BaMoO<sub>4</sub>(001)/TiO<sub>2</sub>(110) [P4<sub>2</sub>/mnm] interface by ML-r2SCAN+rVV10 (remark: this method failed a lab check) => interfacial work of separation 0.71 J/m2
rhombohedral Cr<sub>2</sub>BiMn<sub>6</sub>Ti<sub>7</sub>O<sub>24</sub> (space group R-3) by ML-HSE06 => enthalpy of formation -2.61 eV per atom
BaCaLuSi2O2N2F5 (space group I-4) by ML-G0W0 with spin-orbit coupling => predicted energy band gap 6.49 eV
MgF<sub>2</sub>(100)/AlInAs<sub>2</sub>(100) [zincblende (110)] interface by ML-r2SCAN+rVV10 with HSE06 band edges => E<sub>v</sub>(film) - E<sub>v</sub>(substrate) -6.60 eV